Output of a DFT surrogate (not first-principles results):

ML-r2SCAN run on monoclinic Ac₂Y₆O₁₀NF (space group Pm) finished: heat of formation = -3.61 eV/atom
ML-r2SCAN+rVV10 with HSE06 band edges run on tetragonal HgMg₂Te₃ (space group I4̄m2), magnesium monovacancy (remark: further charges may be stable) finished: (+1/0) level relative to the valence band maximum = 0.34 eV
ML-r2SCAN+U+rVV10 run on triclinic AuBi₂F₁₂ (space group P1̄) finished: heat of formation = -1.81 eV/atom
ML-r2SCAN+rVV10 run on Ti-terminated TiB₂(0001) (aluminium diboride structure) with a CuPd(110) overlayer (remark: this method failed a lab check) finished: reversible work per unit area to separate the interface into two free surfaces = 4.99 J m-2
ML-HSEsol run on Cd4Te3S (space group I-42m) finished: static ε_r = 9.9
ML-HSE06 run on monoclinic BiGe₉ (space group P2₁/m) finished: heat of formation = 0.08 eV/atom
ML-r2SCAN run on BaLu2ZnO5 (space group Pm) (remark: without LO-TO splitting) finished: maximum zone-center phonon frequency (no LO-TO splitting) = 640 cm^-1
ML-r2SCAN run on hexagonal Nb₂NiN₃ (space group P6₃/mcm) finished: estimated bandgap energy = 0.00 eV
ML-r2SCAN run on (010) orthorhombic Zr₂HfSi₂Ge₄N₁₂ surface (space group Cmc2₁) finished: specific surface energy = 1.61 J m-2
ML-r2SCAN+U run on tetragonal PuEuCe₆Cl₈O₈ (space group P4mm) finished: m_h* = 40 mₑ
ML-r2SCAN run on MgPd on top of ZnS(110) finished: interface energy E_int = 0.39 J m-2
ML-r2SCAN+rVV10 run on Pb(001) on HfC(001) (rock salt structure) (remark: this method failed a lab check) finished: reversible work per unit area to separate the interface into two free surfaces = 1.08 J m-2
ML-r2SCAN+rVV10 run on Ba3Y6GeO14 (space group Pnma) finished: bulk modulus B_0 = 126 GPa
ML-r2SCAN with HSE06 band edges run on monoclinic Pb₃SeO₅ (space group P2₁), thallium-for-lead substitution (remark: further charges may be stable) finished: acceptor ionization energy (0/-1) = 0.99 eV
ML-r2SCAN+rVV10 run on Ti₃C₂Cl₂–ML InSe interface finished: unrelaxed work of separation W_sep = 0.22 J m-2
ML-r2SCAN+D4 run on cubic Hf₇Be₂O₁₆ (space group Fm3̄m) finished: static ε_r = 21.4
ML-r2SCAN+rVV10 with HSE06 band edges run on WC(101̄0) on hexagonal GaN(112̄0) (remark: this method failed a lab check) finished: n-type SBH = 0.77 eV
ML-r2SCAN+U run on trigonal Ta₄Mn₁₁O₂₁ (space group P3̄c1) finished: m_h* = 7.5 mₑ
ML-r2SCAN run on NiIr on a-Al₂O₃ (remark: a learned potential made the glass; this method failed a lab check) finished: Φ_m,eff = 4.65 eV
ML-r2SCAN run on monoclinic TaCrBe₂N₄ (space group P2/m), Cr–Ta antisite pair, charge: 0 finished: formation energy of a pair of neighbouring anti-site defects = -0.68 eV
ML-r2SCAN run on hexagonal Fe₄Si₇As₃P₇ (space group P6̄2m) finished: shear modulus of elasticity = 98 GPa
ML-r2SCAN run on cubic PrNaTe₂ (space group Fd3̄m) finished: high-frequency dielectric constant ε_∞ (r2SCAN) = 6.85
ML-r2SCAN run on tetragonal ZrMo₄Si (space group P4/mcc), neutral zirconium monovacancy, Zr-rich finished: E_form = 3.90 eV
an ML model of a learned potential run on a-Si₀.₈₇Ti₀.₀₉Y₀.₀₄O₁.₄₆₅N₀.₃₄₄ finished: mass density = 2.56 g/cm^3
ML-r2SCAN run on a-SiO₂/a-HfO₂ (oxide layer: 50% Eu + 50% Tc) (remark: a learned potential made the glass; this method failed a lab check; the HfO2 is largely crystalline) finished: change in threshold voltage = -0.349 V
ML-r2SCAN+rVV10 run on Ba₃P₄(110) with a Cu₂ZnGeTe₄(001) overlayer (remark: this method failed a lab check) finished: work per unit area to separate the interface into two free surfaces = 1.00 J m-2
ML-r2SCAN+rVV10 run on (110) orthorhombic NbScO₄ surface (space group Pbcn) finished: ionization potential (IP) = 7.50 eV
ML-HSE06 run on monoclinic TaZn₂Y₂N₅ (space group Cm), nitrogen monovacancy (remark: further charges may be stable) finished: (+1/0) level relative to the valence band maximum = 2.14 eV
ML-r2SCAN run on Ti₃Zr on a-SiO₂ (remark: a learned potential made the glass) finished: unrelaxed work of separation = 3.45 J m-2
ML-r2SCAN+rVV10 run on a-Nb₅₆Ge₂₄As₂₀ (remark: a learned potential made the glass) finished: modulus of elasticity in tension = 132 GPa
ML-r2SCAN run on tetragonal AsAlO₄ (space group I4₁/amd), at 300 K finished: isotopically pure lattice thermal conductivity = 15.4 W/(m·K)
ML-r2SCAN run on MoRh₃ on top of InAlP₂(001) finished: interface energy E_int = 0.08 J m-2